Machine-learning estimates, not calculations

baddeleyite-type hafnia, complex of an interstitial Li atom and an interstitial Ni atom / surrogate HSE06 / binding energy of the complex (> 0 is attractive) for Li_i^+ + Ni_i^3+ → (Li_i-Ni_i)^4+: -0.56 eV
CuAu-I ordered InGaAs2 (P-4m2), Re on Ga's site next to Re on Ga's site, an ordered alloy / surrogate HSE06 / binding energy of the complex (> 0 is attractive) for Re_Ga^0 + Re_Ga^0 → (Re_Ga-Re_Ga)^0: 0.37 eV
alpha-germanium, complex of a substitutional Sn dopant and an interstitial Be atom / ML-estimated HSE06 / binding energy of the complex (> 0 is attractive) for Sn_Ge^0 + Be_i^2+ → (Sn_Ge-Be_i)^2+: 0.04 eV
ordered Hf0.5Zr0.5O2 (Pc), complex of Sr at the Hf position and W at the Hf position, an ordered alloy / ML-HSE06 / binding energy of the complex (> 0 is attractive) for Fermi level at the host's own trapped hole's level: -0.23 eV
cubic gallium arsenide, complex of Na at the Ga position and W at the Ga position / ML-predicted HSE06 / binding energy of the complex (> 0 is attractive) for p-type limit, EF = Ev: 1.06 eV
4H-silicon carbide (P63mc), complex of As at the Si position and an interstitial K atom / surrogate HSE06 / binding energy of the complex (> 0 is attractive) for neutral pair from neutral constituents: 0.27 eV
zinc-blende boron arsenide, complex of an interstitial Co atom and an interstitial Cu atom / ML-HSE06 / binding energy of the complex (> 0 is attractive) for neutral pair from neutral constituents: 1 eV
monoclinic gallium(III) oxide, complex of Ni at the Ga position and an interstitial Li atom / ML-predicted HSE06 / binding energy of the complex (> 0 is attractive) for Ni_Ga^0 + Li_i^+ → (Ni_Ga-Li_i)^+: 0.17 eV
zinc-blende cadmium telluride, complex of F at the Te position and Re at the Cd position / surrogate HSE06 / binding energy of the complex (> 0 is attractive) for F_Te^+ + Re_Cd^0 → (F_Te-Re_Cd)^+: 0.27 eV
InGaZnO4 (IGZO) (P2/m), complex of Hf at the Ga position and Re at the Zn position, an ordered alloy / surrogate HSE06 / binding energy of the complex (> 0 is attractive) for Hf_Ga^+ + Re_Zn^3+ → (Hf_Ga-Re_Zn)^4+: -0.77 eV
diamond cubic silicon, complex of a substitutional Br dopant and a substitutional Pd dopant / estimated HSE06 / binding energy of the complex (> 0 is attractive) for Br_Si^+ + Pd_Si^- → (Br_Si-Pd_Si)^0: 1.61 eV
quartz (silica) (P3221), complex of Ag at the Si position and P at the O position / ML-predicted HSE06 / binding energy of the complex (> 0 is attractive) for neutral pair from neutral constituents: 6.66 eV